Compound & Functional & Remark & Work of separation W$_{sep}$ [J m-2] \\
\hline
bilayer of Ta$_3$Re$_8$ & ML-r2SCAN+rVV10 & this method failed a lab check & 0.397 \\
bilayer of Cu$_2$As$_4$S$_3$Cl$_2$ & ML-r2SCAN+rVV10 & this method failed a lab check & 0.351 \\
bilayer of SnTi$_2$O$_6$ & ML-r2SCAN+rVV10 & this method failed a lab check & 0.418 \\
bilayer TaRuTe4 & ML-r2SCAN+rVV10 & this method failed a lab check & 0.365 \\
bilayer of MgCl$_2$ & ML-r2SCAN+rVV10 & this method failed a lab check & 0.168 \\
bilayer of FeS & ML-r2SCAN+rVV10 & this method failed a lab check & 0.329 \\
bilayer Au2Se3S10 & ML-r2SCAN+rVV10 & this method failed a lab check & 0.261 \\
bilayer VS2Cl2 & ML-r2SCAN+rVV10 & this method failed a lab check & 0.223 \\
bilayer of PtI$_4$ & ML-r2SCAN+rVV10 & this method failed a lab check & 0.267 \\
bilayer of FeC$_2$N$_2$S$_2$ & ML-r2SCAN+rVV10 & this method failed a lab check & 0.217 \\
bilayer of ThSeS & ML-r2SCAN+rVV10 & this method failed a lab check & 0.348 \\
bilayer AgTe & ML-r2SCAN+rVV10 & this method failed a lab check & 0.366 \\
bilayer of Zn$_2$Cl(OH)$_3$ & ML-r2SCAN+rVV10 & this method failed a lab check & 0.483 \\
bilayer of GaSiTe$_3$ & ML-r2SCAN+rVV10 & this method failed a lab check & 0.271 \\
bilayer CrI3 & ML-r2SCAN+rVV10 & this method failed a lab check & 0.212 \\
bilayer Ta2Se3 & ML-r2SCAN+rVV10 & this method failed a lab check & 0.356 \\
bilayer of YBr$_3$ & ML-r2SCAN+rVV10 & this method failed a lab check & 0.160 \\
bilayer of Pt$_2$SbTe$_2$ & ML-r2SCAN+rVV10 & this method failed a lab check & 0.559 \\
bilayer of MnSe & ML-r2SCAN+rVV10 & this method failed a lab check & 0.350 \\
bilayer of RhTe & ML-r2SCAN+rVV10 & this method failed a lab check & 0.690 \\
bilayer of TiSe$_2$ & ML-r2SCAN+rVV10 & this method failed a lab check & 0.329 \\
bilayer of Ti$_2$PtS$_6$ & ML-r2SCAN+rVV10 & this method failed a lab check & 0.318 \\
bilayer of InTeSe & ML-r2SCAN+rVV10 & this method failed a lab check & 0.319 \\
bilayer of Ni$_5$P$_2$Se$_4$ & ML-r2SCAN+rVV10 & this method failed a lab check & 0.410 \\